Estimates from a network trained on simulations for real and hypothetical materials:

Crystal  Theory  Remark  WF_eff [eV]
largely disordered CoOs electrode on a-HfO₂, with 4.5 O/nm² at the interface  ML-r2SCAN meta-GGA  a learned potential made the glass; this method failed a lab check  5.0
largely disordered BaLa on amorphous Al2O3  ML-r2SCAN meta-GGA  a learned potential made the glass; this method failed a lab check  3.2
PtIr on amorphous HfO2  ML-r2SCAN meta-GGA  a learned potential made the glass; this method failed a lab check  5.0
CaCr electrode on a-HfSiO₄  ML-r2SCAN meta-GGA  a learned potential made the glass; this method failed a lab check  3.7
Sr₃Pt electrode on a-HfSiO₄, with 7 O/nm² at the interface  ML-r2SCAN meta-GGA  a learned potential made the glass; this method failed a lab check  3.7
largely disordered NiSr electrode on a-Al₂O₃  ML-r2SCAN meta-GGA  a learned potential made the glass; this method failed a lab check  3.2
crystalline TiAlN2 on amorphous HfSiO4  ML-r2SCAN meta-GGA  a learned potential made the glass; this method failed a lab check  3.7
LaTi electrode on a-ZrO₂  ML-r2SCAN meta-GGA  a learned potential made the glass; this method failed a lab check  3.6
OsRu electrode on a-HfO₂, with 4.5 O/nm² at the interface  ML-r2SCAN meta-GGA  a learned potential made the glass; this method failed a lab check  5.0
Ta₃W electrode on a-HfO₂  ML-r2SCAN meta-GGA  a learned potential made the glass; this method failed a lab check  3.8
largely disordered NiY on amorphous HfSiO4  ML-r2SCAN meta-GGA  a learned potential made the glass; this method failed a lab check  3.7
Pb3Sc on amorphous Al2O3  ML-r2SCAN meta-GGA  a learned potential made the glass; this method failed a lab check  3.8
Al₃Cd electrode on a-Al₂O₃, with 7 O/nm² at the interface  ML-r2SCAN meta-GGA  a learned potential made the glass; this method failed a lab check  3.7
crystalline HfWN₂ electrode on a-ZrO₂, with 7 O/nm² at the interface  ML-r2SCAN meta-GGA  a learned potential made the glass; this method failed a lab check  4.4
largely disordered MgZr on amorphous HfO2  ML-r2SCAN meta-GGA  a learned potential made the glass; this method failed a lab check  3.4
Hf₃Ta electrode on a-HfSiO₄, with 2 O/nm² at the interface  ML-r2SCAN meta-GGA  a learned potential made the glass; this method failed a lab check  4.0
Hf3Tl on amorphous ZrO2  ML-r2SCAN meta-GGA  a learned potential made the glass; this method failed a lab check  3.7
CaAu electrode on a-HfO₂  ML-r2SCAN meta-GGA  a learned potential made the glass; this method failed a lab check  3.3
Ta₃Au electrode on a-HfSiO₄  ML-r2SCAN meta-GGA  a learned potential made the glass; this method failed a lab check  4.3
Ir3Cd on amorphous Al2O3 with 7 O/nm² between them  ML-r2SCAN meta-GGA  a learned potential made the glass; this method failed a lab check  5.7
Os₃Ti electrode on a-ZrO₂, with 7 O/nm² at the interface  ML-r2SCAN meta-GGA  a learned potential made the glass; this method failed a lab check  4.6
IrCr electrode on a-Al₂O₃  ML-r2SCAN meta-GGA  a learned potential made the glass; this method failed a lab check  4.6
MoTl electrode on a-Al₂O₃  ML-r2SCAN meta-GGA  a learned potential made the glass; this method failed a lab check  4.0
Ni₃W electrode on a-ZrO₂  ML-r2SCAN meta-GGA  a learned potential made the glass; this method failed a lab check  4.3
crystalline IrPt electrode on a-HfO₂  ML-r2SCAN meta-GGA  a learned potential made the glass; this method failed a lab check  5.3
crystalline Nb₃HfN₄ electrode on a-ZrO₂, with 2 O/nm² at the interface  ML-r2SCAN meta-GGA  a learned potential made the glass; this method failed a lab check  4.1
AlLu electrode on a-HfO₂  ML-r2SCAN meta-GGA  a learned potential made the glass; this method failed a lab check  3.3
PdIr on amorphous ZrO2  ML-r2SCAN meta-GGA  a learned potential made the glass; this method failed a lab check  4.7
crystalline Ti₃MoC₄ electrode on a-ZrO₂  ML-r2SCAN meta-GGA  a learned potential made the glass; this method failed a lab check  4.2
crystalline AgTi electrode on a-HfO₂  ML-r2SCAN meta-GGA  a learned potential made the glass; this method failed a lab check  3.7
crystalline Nb3Pt on amorphous HfO2 with 4.5 O/nm² between them  ML-r2SCAN meta-GGA  a learned potential made the glass; this method failed a lab check  4.1
Ti₃Mo electrode on a-HfO₂  ML-r2SCAN meta-GGA  a learned potential made the glass; this method failed a lab check  3.6